Machine-learning estimates, not calculations

Task: estimate the estimated r²SCAN+rVV10 result for P63/mmc Tc(0001) on I-43d Y2C3(110).
Answer: interfacial work of separation 2.73 J/m^2